These calculated values have been blurred a little, so none is exact

When O-site F with an adjacent O vacancy in the +1 charge state in SnO in P4/nmm (tetragonal) is calculated with approximate r2SCAN, the migration barrier (within the (0 0 1) plane) is 1.52 eV.

We ran approximate HSE06 on C on Al's site next to Ca on Al's site in α-Al2O3 (remark: the host may rearrange around C_Al–Ca_Al(+2)) and found that its energy of the +3/+2 transition above the valence band top is 0.6 eV.

We ran approximate r2SCAN on diffusing P interstitials carrying total charge +1 in GaAs (zinc-blende) and found that its hopping barrier for long-range diffusion (in all three dimensions) is 0.84 eV.

When Al migration by the interstitial mechanism in ZrSiO4 in I41/amd (zircon-type, charge +3) is calculated with approximate r2SCAN, the long-range migration barrier (along [0 0 1]) is 0.68 eV.

When a nearest-neighbor pair of an extra, interstitial H atom and P in place of one N atom in wurtzite GaN is calculated with approximate HSE06, the thermodynamic +1/-1 level above the valence band is 2.43 eV.

When Al substituting for In in the first coordination shell of an interstitial H atom in bixbyite In2O3 is calculated with approximate HSE06, the complex binding energy, Al_In(0) + H_i(+1) → Al_In–H_i(+1) is 0.25 eV.

When substitutional Ca on the Al sublattice next to a Zr_Al substitution in wurtzite AlN is calculated with approximate HSE06 (remark: at or just beyond a band edge in HSE06), the -1/-2 level, VBM-referenced is 5.62 eV.

We ran approximate r2SCAN on B in interstitial configuration in charge state -1 in silicon and found that its rate-limiting migration barrier (in all three dimensions) is 0.02 eV.

When the Sc_Hf-Si_Hf complex in HfZrO4 in Pc (an ordered alloy) is calculated with approximate HSE06 (remark: some electrons of Sc_Hf–Si_Hf(-2) may be the host's own; some electrons of Sc_Hf–Si_Hf(-3) may be the host's own), the transition level for -2/-3 relative to the VBM is 5.21 eV.

We ran approximate HSE06 on the nearest-neighbour pair of one Cl atom in place of a host O atom and one Nb atom in place of a host Zr atom in monoclinic ZrO2 (remark: the host may rearrange around Cl_O(+3)) and found that its association energy for Cl_O(+3) + Nb_Zr(+1) → Cl_O–Nb_Zr(+4) is -0.64 eV.

When the Si_Hf-V_Hf complex in polar orthorhombic HfO2 is calculated with approximate HSE06 (remark: the host may rearrange around Si_Hf–v_Hf(0); v_Hf(0) can rearrange into a lower defect; the host may rearrange around v_Hf(0); v_Hf can rearrange into a lower defect), the neutral complex dissociation energy is 2.03 eV.

We ran approximate HSE06 on Hf replacing a La atom next to an extra, interstitial O atom in A-La2O3 and found that its +1/-1 level, VBM-referenced is 1.68 eV.

When a vacancy of Si next to interstitial O in 4H-SiC is calculated with approximate HSE06 (remark: v_Si–O_i(-2) can rearrange into a lower defect; v_Si–O_i can rearrange into a lower defect), the -1/-2 level relative to the VBM is 2.72 eV.

When the oxygen vacancy paired with the oxygen vacancy in quartz (SiO2) in P3221 is calculated with approximate HSE06, the defect-pair binding energy for v_O(-1) + v_O(0) → v_O–v_O(-1) is 0.55 eV.

We ran approximate HSE06 on Fe on Ga's site next to S on O's site in β-Ga2O3 and found that its thermodynamic charge transition level (0/-1) from the valence band is 3.31 eV.

When Ru atom at an interstitial site, q = 0 in zinc-blende CdTe (unpaired electrons: 2) is calculated with approximate r2SCAN (remark: The search reached its limit of time before it had tried every likely hop, so a lower path is likelier than usual), the migration barrier (in all three dimensions) is 0.41 eV.

When a vacancy of O next to a vacancy of Sr in tetragonal SrTiO3 is calculated with approximate HSE06 (remark: sensitive to the host's soft mode; the perfect host can distort, which the reference lacks; the host may rearrange around v_O–v_Sr(+2); the host may rearrange around v_Sr(0)), the binding energy (positive if they attract) (Fermi level at the host's own trapped hole's level) is 0.14 eV.

When N at an O site beside Al at a Ge site in rutile GeO2 in P42/mnm is calculated with approximate HSE06, the binding energy of the pair in charge state -2 is -1.16 eV.

We ran approximate r2SCAN on interstitially diffusing S carrying total charge 0 in InGaAs2 in P-4m2 (ordered zinc-blende) and found that its migration barrier (within the (0 0 1) plane) is 0.68 eV.

We ran approximate HSE06 on an interstitial H atom next to a vacancy on the O sublattice in B1 MgO (remark: the atom fills the vacancy) and found that its binding energy with pair and constituents neutral is 2.57 eV.

When vacancy-assisted Mg on Ta sites (with V_Ta) in WC-type TaN is calculated with approximate r2SCAN, the migration barrier (within the (0 0 1) plane) is 3.44 eV.

We ran approximate HSE06 on a nearest-neighbor pair of substitutional carbon on the nitrogen sublattice and aluminum in place of one silicon atom in sinoite (Si2N2O) (remark: the host may rearrange around Al_Si–C_N(+2)) and found that its ε(+2/0) − E_V is 1.31 eV.

When a single O interstitial as a nearest neighbour of one F atom in an interstitial position in zinc-blende SiGe (an ordered alloy) is calculated with approximate HSE06 (remark: F_i(+1) can rearrange into a lower defect; F_i can rearrange into a lower defect), the defect-pair binding energy for F_i(+1) + O_i(0) → F_i–O_i(+1) is 0.38 eV.

When Zr on interstitial sites, q = +1 in AlAs in F-43m (zinc-blende, unpaired electrons: 3) is calculated with approximate r2SCAN (remark: If the spin changes on the way, to 1 unpaired electrons, the barrier in r2SCAN could be as low as 1.82 eV), the long-range migration barrier (in all three dimensions) is 1.96 eV.